Estimates, from a fitted model

# ML-estimated bandgap [eV]; ML-estimated highest phonon frequency [cm⁻¹]; ML-estimated formation energy [eV/atom]
Si<sub>0.6</sub>Ge<sub>0.4</sub>SbS<sub>3</sub> | 1.93, 560, -0.48
Cu<sub>2</sub>Sn<sub>0.28</sub>Si<sub>0.72</sub>S<sub>3</sub> (space group Cc) | 1.82, 550, -0.53
Li0.15Ag0.85AlSe2 | 2.64, 400, -0.80
FeRh<sub>2</sub>O<sub>4</sub> (space group P1) | 1.59, 630, -1.13
Nd<sub>2</sub>SrO<sub>4</sub> | 4.87, 560, -3.53
Zn0.07Hg0.93S | 1.31, 330, -0.30
Bi<sub>2</sub>Te<sub>1.2</sub>S<sub>1.8</sub> | 0.27, 220, -0.26
LiV0.3As0.7O3 | 2.90, 1000, -2.00
PbNb<sub>2</sub>Co<sub>3</sub>O<sub>9</sub> | 2.20, 800, -2.03
PtSe1.2S0.8 (space group P-3m1) | 0.81, 310, -0.38
Li<sub>0.2</sub>Cs<sub>0.8</sub>ZnBO<sub>3</sub> | 4.43, 1300, -2.30
AgBi<sub>0.02</sub>Sb<sub>0.98</sub>S<sub>2</sub> | 1.75, 340, -0.23
Ir<sub>2</sub>Mn<sub>2</sub>O<sub>7</sub> | 0.69, 700, -1.37
Nd<sub>0.02</sub>Pr<sub>1.98</sub>MgTiO<sub>6</sub> | 3.69, 720, -3.55
Cs4CdI6 | 4.22, 120, -1.54
K<sub>2</sub>SeO<sub>3</sub> (space group P2<sub>1</sub>/c) | 4.94, 790, -1.68
CsSb4GaSe8 | 1.32, 260, -0.48
Ag<sub>2</sub>CoSe<sub>2</sub> | 0.54, 230, -0.22
Ga<sub>0.05</sub>Si<sub>0.95</sub> (space group Fd-3m) | 0.98, 530, -0.01
Tl<sub>2</sub>Te<sub>7</sub>Ga<sub>4</sub> | 1.12, 240, -0.44
Na<sub>3</sub>Sb<sub>5</sub>O<sub>14</sub> | 3.47, 850, -1.76
YAgZr<sub>0.95</sub>Hf<sub>0.05</sub>S<sub>4</sub> (space group Imma) | 1.76, 370, -1.65
ordered CaSe<sub>0.5</sub>S<sub>0.5</sub> | 4.13, 250, -2.40
Dy<sub>4</sub>SnSe<sub>4</sub>O<sub>4</sub> | 1.24, 540, -2.67
RhBr3 | 1.50, 250, -0.59
Zr<sub>3</sub>Gd<sub>4</sub>Ce<sub>6</sub>S<sub>21</sub> | 1.08, 350, -2.25
LaCs0.06Tl0.94Se2 | 1.92, 160, -1.59
Cs1 I3 In1 | 1.85, 150, -1.09
Cs3Nb9(WO8)4 | 2.05, 920, -2.63
LiSb2.82P0.18PbS6 | 1.67, 430, -0.48
Na4Si3Te9 | 1.50, 420, -0.53
Na0.96In0.04AsSe2 | 1.78, 270, -0.59